Predictions of a model fitted to DFT for known or invented materials

With ML-HSE06, we obtain for SnHg4S4(1 1 0) surface (space group #205) (from the bulk band edges) an ionization energy of 5.9 eV.
Calculations on the (010) surface of C7H4Cu2N6 (space group P212121) (from the bulk band edges) with ML-r2SCAN+rVV10 yield an ionization energy of 5.3 eV.
With ML-HSE06, we obtain for Ta4Sc3Sr3Rb9Si2O29(1 0 0) surface (space group #14) (from the bulk band edges) an ionization energy of 4.6 eV.
Calculations on WInLaO6(10-12) surface (space group #163) (from the bulk band edges) with ML-HSE06 yield an ionization energy of 8.0 eV.
With ML-r2SCAN, we obtain for the (110) surface of Sr2HfO4 (space group Pbam) (from the bulk band edges) an ionization energy of 3.7 eV.
With ML-HSE06, we obtain for WHgS4(1 1 1) surface (space group #15) (from the bulk band edges) an ionization energy of 6.4 eV.
Calculations on BaS(1 1 0) surface (space group #225) (from the bulk band edges) with ML-r2SCAN+rVV10 yield an ionization energy of 4.6 eV.
With ML-HSE06, we obtain for MgSrH4(1 7 0) surface (space group #63) (from the bulk band edges) an ionization energy of 5.4 eV.
Calculations on TiK2F6(0001) surface (space group #164) (from the bulk band edges) with ML-HSE06 yield an ionization energy of 9.7 eV.
Calculations on Mg2SrSb2(0001) surface (space group #164) (from the bulk band edges) with ML-HSE06 yield an ionization energy of 4.1 eV.
With ML-HSE06, we obtain for Si8C6O7(10-10) surface (space group #162) (from the bulk band edges) an ionization energy of 6.5 eV.
Calculations on Bi2RbBr7(10-10) surface (space group #143) (from the bulk band edges) with ML-r2SCAN+rVV10 yield an ionization energy of 6.9 eV.